Compound; Symmetry; Case; Theory; Remark; Result
VS2 (10-10) surface; P63mc; -; ML-r²SCAN; -; meta-GGA (r2SCAN) adsorption energy for *O 0.9 eV
CaTiO3/Ba0.5Ca0.5Hf0.75Ge0.25O3 heterojunction, (001) orientation, at the in-plane lattice constant of KNbO3; -; -; an ML model of a dielectric-dependent hybrid+SOC; this method failed a lab check; CBO (Ba0.5Ca0.5Hf0.75Ge0.25O3 − CaTiO3) 2.1 eV
SrAg2AlSe4 (110) surface; I222; -; ML-r²SCAN+rVV10; -; E_surf 0.5 J/m²
BaLaSbO5; P21/c; -; ML-GW (G₀W₀@r²SCAN); -; estimated energy gap 5.2 eV
Cu6Cd6Te5Se7; P1; (110) surface; ML-r²SCAN+rVV10; -; E_surf 0.5 J/m²
Rh; Fm-3m; isolated Co solute atom; ML-r²SCAN; -; enthalpy of solution from the pure element 0.2 eV
Mo2Pt9Ga; P4/mmm; -; ML-r²SCAN; -; formation enthalpy -0.3 eV atom⁻¹
amorphous Si0.85Sr0.15O1.044N0.538; -; -; ML-r²SCAN; a learned potential made the glass; estimated Eg including tail states 3.4 eV
PtZn in contact with 6H-SiC(0001); -; -; ML-r²SCAN; -; specific interface energy γi 1.2 J/m²
Na3SbO3; I-43m; -; ML-r²SCAN; -; modulus of rigidity (G) 30 GPa
CdSiAs2(110)/CuInS2(101) heterointerface; -; -; ML-r²SCAN+rVV10 with HSE06 band edges; -; VBO (CdSiAs2 − CuInS2) 0.3 eV
β-Al0.25In0.25Ga1.5O3/β-(InxGa1−x)2O3 (x = 0.25) heterojunction, (010) orientation, at the in-plane lattice constant of β-Al0.5In0.5GaO3; -; -; an ML model of a dielectric-dependent hybrid+SOC; this method failed a lab check; VBO (β-Al0.25In0.25Ga1.5O3 − β-In0.5Ga1.5O3) 0.0 eV
NbP(001)/BaSnO3(100) junction; -; -; ML-r²SCAN+rVV10; this method failed a lab check; separation work 3.3 J/m²
Zn8PdAu7Sn8; F-43m; (111) surface; ML-RPBE; -; H adsorption energy (RPBE) 0.2 eV
ordered Cd0.125Zn0.875O2; R-3; silver atom occupying a cadmium lattice site, under the most favorable growth conditions for the defect; ML-r²SCAN with HSE06 band edges; further charges may be stable; energy of defect formation with the Fermi level at the gap centre 0.0 eV
Zr5Ru4Ni; I4/mmm; -; ML-r²SCAN; -; unscreened plasma frequency 3.6 eV